Formula, Symmetry, Case, Functional, Remark, Result
CoRh₂GeO₆, No. 146, -, ML-HSE06, -, high-frequency dielectric constant 6.22
V3(BO3)2, Pnnm, -, ML-G0W0 with spin-orbit coupling, -, predicted electronic band gap 3.64 eV
Y₄CuAl₁₂, No. 229, -, ML-r2SCAN, -, formation energy -0.43 eV per atom
Ti₃Si₈Ir₆Ru₃, No. 215, -, ML-r2SCAN, -, formation energy -0.80 eV per atom
R-3m Bi(01-12) on P3121 BaZnO2(10-10), -, -, ML-r²SCAN+rVV10 with HSE06 band edges, this method failed a lab check, n-type Schottky barrier 1.46 eV
Sb3Au on amorphous SiO2, -, -, ML-r2SCAN, a learned potential made the glass, unrelaxed work of separation 0.05 J/m^2
Cmcm Nb2B3(010) on Immm Rb2PtS2(011), -, -, ML-r²SCAN+rVV10, this method failed a lab check, work of interfacial separation 1.11 J/m^2
Pd, No. 225, Co as a dilute alloying solute, ML-r2SCAN, -, ΔH_sol (elemental solute reference) -0.13 eV
ScTe₂Au₇S₁₄, No. 10, -, ML-r²SCAN+rVV10, -, formation energy -0.20 eV per atom
ScPdCu, Cmcm, "Pd and Cu on each other's sites, charge: 0", ML-r2SCAN, -, close anti-site pair energy 0.41 eV
Na2Li3Bi2B3Se10, P1, -, ML-r2SCAN, -, CBM effective mass 0.71 m0
LaTi₃Sn₃B₂Pd₆, No. 74, -, ML-r2SCAN, -, formation energy -0.64 eV per atom